1. KHfS₂F [P2₁/m], vanadium on the hafnium site: ML-HSE (remark: further charges may be stable) transition level above valence band (+1/0) 0.37 eV
2. Sc4NbB4O3 [P-3m1]: ML-HSE estimated band gap 0.00 eV
3. NiZrSiO₆ [P312]: ML-HSE estimated band gap 2.29 eV
4. YPt₇Bi₂P₂ [I4/mmm]: ML-r²SCAN estimated band gap 0.00 eV
5. RbCu2VS4 [Ama2], F on S's site, in the growth that favours it most: ML-r2SCAN with HSE06 band edges (remark: further charges may be stable) formation energy with Fermi level in mid gap 1.08 eV
6. RuAl/AlSb(001) interface: ML-r²SCAN interface energy 0.77 J/m²
7. Ti₅InGa₄ [P4/mmm]: ML-GGA-PBEsol shear modulus 74 GPa
8. Ta(110) on a layered boron nitride-type BN(0001) substrate: ML-r2SCAN+rVV10 with HSE06 band edges electron barrier 3.27 eV